Crystal & Space group & System & Theory & Remark & Result \\
\hline
NbSe2(0001) on MgF2(110) & - & - & ML-r²SCAN+rVV10 & this method failed a lab check & interfacial work of separation 0.2 J m⁻² \\
rhombohedral Sc4Mn3Ca & No. 166 & - & ML-r²SCAN & - & ΔHf 0.0 eV/atom \\
(001) orthorhombic Ta6Nb5Sb surface & No. 71 & - & ML-r²SCAN & - & γ_surf 2.1 J m⁻² \\
Ca(SH)Br & Pnma & - & ML-r²SCAN & - & electronic dielectric constant 3.2 \\
Na4Y3SbTe7S & R3 & - & ML-r²SCAN & - & CBM effective mass 0.8 mₑ \\
β-Al0.75In0.25GaO3/β-(Al0.625Ga0.375)2O3 heterojunction, coherently strained to (001)-oriented β-Al0.75Ga1.25O3 & - & - & an ML model of a dielectric-dependent hybrid with spin–orbit coupling & this method failed a lab check & conduction band offset Ec(β-Al1.25Ga0.75O3) − Ec(β-Al0.75In0.25GaO3) 0.8 eV \\
triclinic ScVMoO7 & No. 2 & - & ML-HSE & - & electronic dielectric constant 3.7 \\
(011) monoclinic Sc4ThSb surface & No. 10 & - & ML-r²SCAN & - & γ_surf 1.1 J m⁻² \\
orthorhombic YbBr2 & No. 58 & - & ML-r²SCAN+rVV10 & - & predicted energy gap 0.9 eV \\
Sr0.5Ca0.5HfO3/KNbO3 heterojunction, coherently strained to (001)-oriented SrTiO3 & - & - & an ML model of a dielectric-dependent hybrid with spin–orbit coupling & this method failed a lab check & conduction band offset Ec(KNbO3) − Ec(Sr0.5Ca0.5HfO3) -3.2 eV \\
monoclinic Ba2Mo3RuGe4 & No. 5 & - & ML-r²SCAN & - & bulk modulus K 74 GPa \\
orthorhombic VNTe & No. 71 & - & ML-r²SCAN & - & ΔHf -0.6 eV/atom \\
orthorhombic AgNiSnS4 & No. 74 & - & ML-HSE & - & predicted energy gap 0.0 eV \\
TlHP2O7 & Cmcm & (010) surface & ML-r²SCAN & - & γ_surf 0.3 J m⁻² \\
melt-quenched amorphous Bi-doped TiO2 (22 cation % Bi) & - & - & ML-r²SCAN+rVV10 & a learned potential made the glass & per-atom formation energy -2.9 eV/atom \\
Fm-3m NdTe(100) on Fm-3m Li3Sb(110), fit 3 & - & - & ML-r²SCAN+rVV10 with HSE06 band edges & this method failed a lab check; 4f levels left out & ΦBn 0.4 eV \\
monoclinic Gd3Ti6Zn4O20 & No. 7 & - & ML-HSE06, on the structure from r²SCAN & - & optical dielectric constant ε∞ calculated with HSE06 5.1 \\
Fe in Ti at 800 K & - & - & ML-r²SCAN & - & intergranular segregation free energy -0.4 eV \\
(110) cubic PtLiTi2 surface & No. 225 & - & ML-r²SCAN & - & work function φ 3.6 eV \\
Ti2CuB3 & Cmcm & Ti migration by the vacancy mechanism, path: the easiest & ML-r²SCAN on a learned potential's paths & - & migration energy ΔEm 3.1 eV \\
amorphous S85Ge15 oxide & - & - & ML-r²SCAN+rVV10 & a learned potential made the glass & Young's modulus (Y) 42 GPa \\
P63/mmc InGaO3(11-20) on Cmcm Ta3N5(023) & - & - & ML-r²SCAN+rVV10 with HSE06 band edges & - & valence band offset Ev(InGaO3) − Ev(Ta3N5) -1.8 eV \\
palladium in tantalum at 400 K & - & - & ML-r²SCAN & - & intergranular segregation free energy -0.6 eV \\
triclinic K2Na2P4O12·2H2O & No. 2 & - & ML-HSE & - & predicted energy gap 7.3 eV \\